compound, symmetry, case, method, remark, result
Rb3SnF7, No. 8, -, ML-hybrid DFT (HSE06), -, estimated band gap 6.8 eV
WMn3, No. 10, -, ML-DFT (r2SCAN), -, phonon-limited resistivity at 300 K 68 μΩ cm
VPt3/O-terminated diamond(110) Schottky contact, -, -, ML-r2SCAN with HSE06 band edges, this method failed a lab check, electron barrier 3.4 eV
(211)-oriented ZrCd4SnO8 surface, No. 127, from the bulk band edges, ML-DFT (r2SCAN), -, ionization energy 6.0 eV
Zr29Te35Se36 glass (at.%), -, -, ML-r2SCAN with HSE06's shift, a learned potential made the glass; this method failed a lab check, estimated Tauc gap 1.3 eV
In0.125Ga0.875As/In0.875Al0.125P on In0.875Ga0.125As(110), -, -, ML-HSE06+SOC, this method failed a lab check, electron barrier from the first layer into the second 0.5 eV
"TiO2–Ta2O5–GeO2–BaO glass (49.1 mol% TiO2, 17 mol% Ta2O5, 26.9 mol% GeO2, 7 mol% BaO)", -, -, ML-DFT (r2SCAN), a learned potential made the glass, static dielectric constant 17
Ca5SeS4, No. 139, "phosphorus replacing selenium, at the chemical potential limit most favorable to the defect", ML-r2SCAN with HSE06 band edges, further charges may be stable, formation energy with Fermi level in mid gap 0.5 eV
CaTbLu5O10, No. 12, -, ML-DFT (r2SCAN), -, electronic permittivity by r2SCAN 3.8
amorphous Si88Ti8Cr4 oxynitride with 10% N, -, -, ML-DFT (r2SCAN), a learned potential made the glass, estimated gap with tail states 2.6 eV
Hf3ZrO8, P1, Ti on Hf's site, ML-r2SCAN with HSE06 band edges, further charges may be stable, transition level above valence band (+1/0) 0.7 eV
ScHfFe3Sn, No. 186, -, ML-DFT (r2SCAN), -, bulk modulus 123 GPa
(010)-oriented K2Na4SrSn2S6 surface, No. 72, -, ML-DFT (r2SCAN), -, surface energy 0.3 J/m2
Ge44Sb31Te25 glass (at.%), -, -, ML-DFT (r2SCAN), a learned potential made the glass, static dielectric constant 35
P63/mmc NiAs(10-10) on Pnma TcP3(100), -, -, ML-r2SCAN+rVV10 with HSE06 band edges, this method failed a lab check, electron barrier 0.3 eV
"I41/amd Sn(101) on Pm-3m RbGeI3(100), fit 3", -, -, ML-r2SCAN+rVV10 with HSE06 band edges, this method failed a lab check, electron barrier 0.5 eV
NbAlB6Rh2, No. 63, -, ML-DFT (r2SCAN), -, mean linear thermal expansion at 300 K 7 ppm/K
Mo3Cd on amorphous Al2O3, -, -, ML-DFT (r2SCAN), a learned potential made the glass, unrelaxed work of separation 1.0 J/m²
Zr3In, Pm-3n, (111) surface, ML-RPBE, -, adsorption energy of H by RPBE -1.0 eV
(10-10)-oriented BaZn(CO3)F2 surface, No. 176, from the bulk band edges, ML-hybrid DFT (HSE06), -, ionization energy 7.4 eV
Ag2GaAlS4, No. 82, -, ML-r2SCAN+rVV10, -, estimated band gap 2.0 eV
"a-SiO2/(Ca,Zr)Ox/a-HfO2 (Ca:Zr = 75:25 in the interlayer)", -, -, ML-DFT (r2SCAN), a learned potential made the glass; this method failed a lab check; the HfO2 is largely crystalline, threshold shift -0.69 V
Rb12Hf9Cr2Rh2S48, No. 4, -, ML-r2SCAN+rVV10, -, bulk modulus 26 GPa
Sr6PdO8, No. 225, -, ML-hybrid DFT (HSE06), -, estimated band gap 2.8 eV